Estimates from a network trained on simulations for possibly hypothetical materials (not simulated directly).

crystal & symmetry & functional & result \\
\hline
cubic Li$_{2}$RbSb & Fm-3m & ML-r²SCAN & effective mass of holes 0.51 mₑ \\
La5HoCo5Os & P4/mmm & ML-r²SCAN & bulk elastic modulus 60 GPa \\